Estimated by a model fitted to DFT

ML-estimated r2SCAN+rVV10 gives a NiMnSb(110)/SiC(100) [F-43m] junction (remark: this method failed a lab check: work of separation) a work of separation of 3.31 J/m².